Estimates, from a fitted model

ML-estimated volume per atom [Å³ per atom]
Fe2.4GeRu0.6: 12.53
Co-Mo compound Co4Mo: 11.71
potassium ytterbium vanadium oxide KYbV4O12 (C2/c): 14.63
Sr3GdBi3O9 (P63cm): 17.41
Br7Cs2IZr: 37.2
B2Mn2O6Sr: 11.75
CeO4: 13.94
TiW2C10Br2O10: 18.71